| Crystal | Theory | ΔG_seg at grain boundaries [eV] |
|---|---|---|
| Mo in Ti at 600 K | ML-DFT-r2SCAN | -0.4 |
| Ir with Cd in solid solution (650 K) | ML-DFT-r2SCAN | -0.8 |
| Rh with Ru in solid solution (650 K) | ML-DFT-r2SCAN | -0.1 |
| Ni with F in solid solution (800 K) | ML-DFT-r2SCAN | -1.4 |